{"formula": "interface of NaNbxSb1−xO3 (x = 0.75) with SrTiO3 on a (001) BaTiS3 substrate", "xc": "an ML model of a dielectric-dependent hybrid + spin-orbit coupling", "remark": "this method failed a lab check", "electron barrier from the first layer into the second [eV]": 0.32}